Source of all values: a machine-learned model estimating the named method's output, not calculations or measurements. Some random noise has been added.

Next is one Hf atom in an interstitial position trapped by a complex of one vacancy and four Bi on adjoining lattice sites in diamond-cubic Ge (Fd-3m), where surrogate HSE06 puts the sequential binding energy (energy with which the preformed neutral cluster holds one further neutral interstitial) at 0.6 eV.
For the binding energy (positive means attraction) for neutral pair from neutral constituents of Sc on Ge's site next to interstitial Mn in zinc-blende SiGe (F-43m, an ordered alloy), surrogate HSE06 yields 1.76 eV.
The binding energy Eb (positive = bound) for neutral pair from neutral constituents that surrogate HSE06 assigns to the niobium-niobium pair (Nb_{i}–Nb_{Ge}) in zinc-blende SiGe (ordered alloy) is 1.8 eV.
In the case of a S interstitial defect adjacent to a Ni-on-Ge substitution in zinc blende SiGe (an ordered alloy), the association energy for neutral pair from neutral constituents (positive = bound) from surrogate HSE06 is about 1.47 eV.
Surrogate HSE06 predicts the E_b (neutral defects, positive means attraction) for a pair made of manganese incorporated on the silicon sublattice and phosphorus incorporated on the silicon sublattice in zinc-blende SiGe (modeled as an ordered alloy) to be 2.1 eV.
Question: For Cl on Ge's site next to interstitial Cr in diamond-cubic Ge (Fd-3m), what is the binding energy (positive if they attract) (between neutral defects) in surrogate HSE06? Answer: 1.8 eV.
At the surrogate HSE06 level, the binding energy (positive if they attract) (between neutral defects) for a complex of interstitial Sc and interstitial Ru in zinc-blende Si0.5Ge0.5 (F-43m, No. 216, atomically ordered alloy) is 1.1 eV.
